Zn3AsICl2 (Pm, #6) / ML-r2SCAN+rVV10 / estimated band gap: 1.77 eV
CuZr5Zn6 (Immm) / ML-r2SCAN / estimated band gap: 0.00 eV
Ba3MgAu (C2/m) / ML-r2SCAN / estimated band gap: 0.00 eV
Y$_{9}$Co$_{3}$Sn$_{10}$Sb$_{6}$Au$_{2}$ (Pnma) / ML-r2SCAN / estimated band gap: 0.00 eV
Ba$_{2}$Ra$_{2}$CuSn$_{3}$Hg$_{4}$Au$_{2}$ (P1) / ML-r2SCAN / estimated band gap: 0.00 eV
LaPtAgAl$_{2}$ (P4/nmm) / ML-r2SCAN / estimated band gap: 0.00 eV
Cr$_{2}$Ti$_{2}$C$_{3}$ (R$\bar{3}$m) / ML-r2SCAN / estimated band gap: 0.00 eV
IrVAl (P63/mmc) / ML-r2SCAN / estimated band gap: 0.00 eV